Machine-learning estimates, not calculations

Compound  Theory  Remark  Interfacial work of separation [J m⁻²]
YSi(010)/FeB(110) interface  estimated r²SCAN+rVV10  -  2.51
Pt(001)/V-terminated V$_{3}$Si(001) interface  estimated r²SCAN+rVV10  this method has passed no lab check, and failed one on pairs that react  5.93
BaSnO$_{3}$(100)/InGaAs$_{2}$(100) [zincblende (110)] interface  estimated r²SCAN+rVV10  -  1.05
ScPd$_{3}$(110)/Zr$_{3}$Te(100) interface  estimated r²SCAN+rVV10  -  3.63
Pbcn FeAl3Si2(001) on P63/mmc PtSn(10-11)  estimated r²SCAN+rVV10  -  3.55
Cu$_{2}$CdSiS$_{4}$(110)/BaS(100) interface  estimated r²SCAN+rVV10  -  0.47
Pm-3m PrCd(110) on F-43m YPtSb(110)  estimated r²SCAN+rVV10  this method failed a lab check: work of separation  1.95
Zr$_{5}$Te$_{4}$(100)/ZrB$_{12}$(110) interface  estimated r²SCAN+rVV10  -  1.83
CrB$_{4}$(101)/CaHBr(001) interface  estimated r²SCAN+rVV10  this method failed a lab check: work of separation  0.44
SnO$_{2}$(100)/AlInP$_{2}$(100) [zincblende (110)] interface  estimated r²SCAN+rVV10  -  1.78
ZrSi$_{2}$(021)/Ca$_{2}$Sn(100) interface  estimated r²SCAN+rVV10  this method failed a lab check: work of separation  1.19
cubic BN(110)/La$_{2}$Hf$_{2}$O$_{7}$(110) interface  estimated r²SCAN+rVV10  -  1.21
C2/c CaGa4O7(100) on P42/mnm ZnF2(101)  estimated r²SCAN+rVV10  -  1.5
P63/mmc Zr(10-11) on I4/mmm Pt2Si(100)  estimated r²SCAN+rVV10  -  4.35
Sr$_{2}$In$_{2}$O$_{5}$(100)/ScNiSb(100) interface  estimated r²SCAN+rVV10  -  2.64
Pm-3n Cr3Si(100) on Cmcm ScGe(111)  estimated r²SCAN+rVV10  -  3.16
Fm-3m Ag(110) on I-42d CuGaSe2(101)  estimated r²SCAN+rVV10  this method failed a lab check: work of separation  1.07
ThSe$_{2}$(101)/ZrCoBi(110) interface  estimated r²SCAN+rVV10  -  1.67
Gd$_{2}$BiO$_{2}$(001)/TiC(100) interface  estimated r²SCAN+rVV10  -  2.54
P63/mcm Ti5Si3(0001) on R-3m Bi2Te2Se(0001)  estimated r²SCAN+rVV10  this method failed a lab check: work of separation  1.94
Zr(0001)/Ti-terminated Ti$_{5}$Si$_{3}$(10$\bar{1}$1) interface  estimated r²SCAN+rVV10  this method has passed no lab check, and failed one on pairs that react  3.65
YbHg(110)/WO$_{3}$(001) interface  estimated r²SCAN+rVV10  this method failed a lab check: work of separation  2.09
RhTe(10$\bar{1}$0)/Ba$_{2}$ZnAs$_{2}$(010) interface  estimated r²SCAN+rVV10  this method failed a lab check: work of separation  0.63
P63/mmc Zr2InN(0001) on Fm-3m PtIn2(111)  estimated r²SCAN+rVV10  -  2.93